These calculated values have been blurred a little, so none is exact.

Applied to diffusion of oxygen-site fluorine via oxygen vacancies in rhombohedral LiTaO3 (R3c, q = +3) (remark: The guest and the vacancy have formal charges of one sign, so they may repel, and be kept together only by the definition), approximate HSE06 gives the migration barrier in all three dimensions as about 1.01 eV.
Approximate HSE06 puts the partition energy E_part (in In0.5Ga0.5As − in InP) for interfacial Sn occupying Ga or In lattice sites in the In0.5Ga0.5As/InP(001) heterostructure (1.43×10¹⁴ per cm²) at about -0.12 eV.
Evaluating the conduction band offset of In2O3 with respect to CaPtO3 for the cubic In2O3(110)/post-perovskite CaPtO3(110) heterointerface with approximate r2SCAN+rVV10 with HSE06 band edges gives -2.25 eV.
For reference, the approximate HSE06 binding energy of the complex (neutral pair from neutral constituents, isolated defects minus complex) for a complex of substitutional tin on the indium site and substitutional carbon on the oxygen site in bixbyite In2O3 is about 0.49 eV.
For the metastable (3+/2+) defect level below the bottom of the conduction band of a complex of substitutional nitrogen on the oxygen site and substitutional fluorine on the oxygen site in hafnium oxide (HfO2) (Pca21), approximate HSE06 yields 5.20 eV.
Next is interfacial Ga-site Al in the InAs/GaSb(001) heterostructure (1.33×10¹⁴ per cm²), where approximate r2SCAN puts the shift of the VBO and CBO (InAs − GaSb) at about 0.0 eV.
For a complex of substitutional oxygen on the arsenic site and substitutional indium on the gallium site in zinc-blende GaAs, the binding energy of the complex (neutral pair from neutral constituents, isolated defects minus complex) expected from approximate HSE06 is -0.24 eV.
The approximate r2SCAN functional places the solute segregation energy ΔE_seg referenced to a bulk-like site in Si for P substituting for Ge or Si at the Si0.5Ge0.5/Si(111) heterointerface (0.65×10¹⁴ per cm²) (remark: the alloy is an ordered stand-in) at about 0.0 eV.
If you need the solute segregation energy ΔE_seg referenced to a bulk-like site in Ge for Zn in place of Ge or Si at the interface of Ge on Si(111) (1.95×10¹⁴ per cm²), approximate r2SCAN gives about 0.10 eV.
Evaluating the segregation energy E_seg from the GaAs interior for Cu as an interstitial at the interface of Al0.5Ga0.5As on GaAs(001) (1.56×10¹⁴ per cm²) with approximate r2SCAN gives -0.24 eV.
Note that the approximate r2SCAN (VASP, relaxed) shift in the Schottky barrier for electrons for Ga for Si in plane 1 (site 3, with 2 Ti and 4 Si as neighbours) at a contact of amorphous Ti0.33Si0.67 on Si, sample 2 is about 0.04 eV.
The approximate r2SCAN+rVV10 unrelaxed work of adhesion for Ag(110)/single-layer HfS2 is 0.7 J m⁻².
Within the approximate r2SCAN+rVV10 with HSE06 band edges approximation, the conduction band offset of As2Te3 with respect to GaS for the monoclinic As2Te3(001)/hexagonal GaS(0001) heterointerface takes the value about 0.0 eV.
